Machine-learning estimates, not calculations

Compound  Method  Remark  Work of separation [J m⁻²]
Bi4Si3O12(110) with a ThN(110) overlayer  estimated r2SCAN+rVV10  this method failed a lab check: work of separation  3.4
Nb5Ge3(110) with a Cr3Si(110) overlayer  estimated r2SCAN+rVV10  -  5.3
Co(0001)/RuB2(210) (ruthenium diboride structure)  estimated r2SCAN+rVV10  this method has passed no lab check, and failed one on pairs that react  3.9
YPd3(111) with an AuSn(0001) overlayer  estimated r2SCAN+rVV10  -  2.5